Within ML-r²SCAN, HfO8Si2Ti (Im-3m) is found to have an ε_elec from r2SCAN of 4.17. F9Ni2Pd2Rb (P-1) was studied in ML-PBEsol+U, where its electronic dielectric constant equals 3.06. CdSbP3O11 (I-4m2) was studied in ML-r²SCAN, where its electronic dielectric constant equals 2.86. Within ML-HSE, Al3Cs2F12K (R-3m) is found to have an electronic dielectric constant of 1.99.